A fitted model's guesses for possibly hypothetical materials (not first-principles results):

Crystal	Symmetry	Case	Method	Remark	Result
Sr2NiO2Cl	R-3m	-	ML-DFT (r2SCAN)	-	estimated bandgap 0.8 eV
Ga3 S4 Se4 Tl3	P1	(001) slab	ML-RPBE	-	NH2 adsorption energy (RPBE) 1.0 eV
crystalline OsMg on amorphous Al2O3	-	-	ML-DFT (r2SCAN)	a learned potential made the glass; this method failed a lab check	metal gate effective work function 3.8 eV
amorphous Si51Ti37Ta12 oxide	-	-	an ML model of a learned potential	-	density 3.3 g cm⁻³
Ga1 O5 Sr1 Ta1	C2/c	Co at the Sr position (Co_Sr)	ML-DD-RSH-CAM	further charges may be stable	acceptor level (0/-1) above E_v 5.1 eV
Na8 O18 Si6 Sn1	R-3m	-	ML-DFT (r2SCAN)	-	r2SCAN-calculated ε_inf 2.5
P21/m NbSe3(001) on Pbam Pb3O4(100)	-	-	ML-r2SCAN+rVV10	this method failed a lab check	ideal work of separation 0.5 J m-2
indium(101) (I4/mmm)/zinc aluminum selenide (100) (I-4) interface	-	-	ML-r2SCAN+rVV10	this method failed a lab check	ideal work of separation 0.5 J m-2
Ba6Bi7O21	R-3	-	ML-DFT (r2SCAN)	-	bulk modulus 117 GPa
CuPd(110) on TaSi2(11−21) (C40 structure)	-	-	ML-r2SCAN+rVV10	this method failed a lab check	ideal work of separation 3.9 J m-2
Eu2 Pd3 Zn2 Zr5	P2	-	ML-DFT (r2SCAN)	-	bulk modulus 85 GPa
Rb2HgGeO4	I-4	-	ML-DFT (r2SCAN)	-	bulk modulus 50 GPa
InAlAs (In fraction 0.125)/AlAsSb (Sb fraction 0.25) heterojunction on a (001) GaAs substrate	-	-	ML-HSE06+SOC	this method failed a lab check	conduction band offset ΔE_c (positive if lower in In0.125Al0.875As) -0.1 eV
amorphous hafnium oxide/largely disordered Sr3Ir interface, interfacial oxygen 4.5 nm⁻²	-	-	ML-DFT (r2SCAN)	a learned potential made the glass	unrelaxed W_sep 2.9 J m-2
nickel disilicide (110) (Fm-3m)/Ga7Te10(01-12) (R32) Schottky contact	-	-	ML-r2SCAN+rVV10 with HSE06 band edges	this method failed a lab check	n-type Schottky barrier 0.8 eV
Cs2 O12 Pd4 S3 Y6	P1	at 300 K	ML-DFT (r2SCAN)	-	isotopically pure κ_ph 2.6 W/mK
Hg2 Nb2 O7	C2/c	V_O migration, ion charge: 2, path: the easiest	ML-HSE06 on a learned potential's paths	-	E_mig 0.7 eV
Ca2 Co3 Ir1 Si4	P-4m2	-	ML-DFT (r2SCAN)	-	elastic shear modulus 85 GPa
a-Ge0.69Ti0.19Y0.12O1.052N0.592	-	-	ML-DFT (r2SCAN)	a learned potential made the glass	formation energy -1.8 eV atom⁻¹
Y2Mg	Pnma	(011) surface	ML-DFT (r2SCAN)	-	work function φ 3.2 eV
Al7 O48 Sb1 Si16	P1	-	ML-DFT (r2SCAN)	-	r2SCAN-calculated ε_inf 2.4
Ga2 Ir1 Y8	C2/m	-	ML-DFT (r2SCAN)	-	room-temperature resistivity 153 μΩ-cm
Li7Mg8CdOF23	P1	(3-11) surface	ML-r2SCAN+rVV10	-	surface energy σ 0.8 J m-2
B2 In1 O6 Sc1	R-3	(10-14) slab	ML-r2SCAN+U	-	ionization energy 7.1 eV
single-layer bismuth oxybromide contacted by zirconium silicon telluride	-	-	ML-r2SCAN+rVV10 with HSE06 band edges	this method failed a lab check	n-type Schottky barrier 0.0 eV
Ge1 Se4 Sr3	Pmn21	Ge monovacancy (V_Ge), in the growth that favours it most	ML-r2SCAN+rVV10 with HSE06 band edges	further charges may be stable	defect formation energy E^f for a mid-gap Fermi level 0.5 eV
SrZrVGe2O10	Pc	-	ML-DFT (r2SCAN)	-	hole effective mass 8 mₑ
Al5 In3 Si1 Sr6	P3m1	-	ML-r2SCAN, from the Fermi surface	-	direction-averaged plasma frequency 2.1 eV
silicon(001)–scandium dodecaboride interface	-	-	ML-r2SCAN with HSE06 band edges	this method failed a lab check	n-type Schottky barrier 0.3 eV
niobium digermanide (10-10) (P6222)/Bi2In4S9(100) (P21/m) Schottky contact	-	-	ML-r2SCAN+rVV10 with HSE06 band edges	this method failed a lab check	n-type Schottky barrier 0.2 eV
Ga2 La1 Mg2 Pd6	P6/mmm	-	ML-r2SCAN, quasi-harmonic to first order	-	r²SCAN orientation-averaged coefficient of linear thermal expansion at room temperature 14 10⁻⁶/K
Mg7 Mo8 O32 Zn1	P1	-	ML-DFT (r2SCAN)	-	elastic shear modulus 40 GPa